Neural-network predictions for real and hypothetical materials (not first-principles results)

| Crystal | Theory | Schottky barrier Φn [eV] |
|---|---|---|
| NaTaO3(001) covered by Fe(110) | ML-r2SCAN+rVV10 with HSE06 band edges | 0.15 |
| Sr2TiO4(001) covered by TiAl(101) | ML-r2SCAN+rVV10 with HSE06 band edges | -0.24 |
| Sb2O3(100) covered by Sb(0001) | ML-r2SCAN+rVV10 with HSE06 band edges | 1.55 |
| Ni(001) on Na2O(110) (antifluorite structure) | ML-r2SCAN+rVV10 with HSE06 band edges | 0.70 |
| SrMoO4(112) covered by TiAl(101) | ML-r2SCAN+rVV10 with HSE06 band edges | 0.67 |
| Hf(0001) on MgSiN2(100) (β-NaFeO2 structure) | ML-r2SCAN+rVV10 with HSE06 band edges | 2.45 |
| BaO(110) covered by Co(0001) | ML-r2SCAN+rVV10 with HSE06 band edges | 0.49 |
| MgSiN2(100) covered by Sn(100) | ML-r2SCAN+rVV10 with HSE06 band edges | 3.16 |
| W(110) on ZnO(10−10) (wurtzite structure) | ML-r2SCAN+rVV10 with HSE06 band edges | -0.18 |
| SrF2(110) covered by Pb(111) | ML-r2SCAN+rVV10 with HSE06 band edges | 3.95 |
| KCl(110) covered by Mo(110) | ML-r2SCAN+rVV10 with HSE06 band edges | 1.83 |
| β-gallia-type Al2O3(100) covered by La(111) | ML-r2SCAN+rVV10 with HSE06 band edges | 1.47 |
| CaTiO3(001) covered by Rh(111) | ML-r2SCAN+rVV10 with HSE06 band edges | 0.51 |
| Mo(110) on YF3(001) (β-YF3 structure) | ML-r2SCAN+rVV10 with HSE06 band edges | 3.73 |
| MgWO4(010) covered by Zr(0001) | ML-r2SCAN+rVV10 with HSE06 band edges | 0.55 |
| SnO(001) covered by Nb(110) | ML-r2SCAN+rVV10 with HSE06 band edges | -0.16 |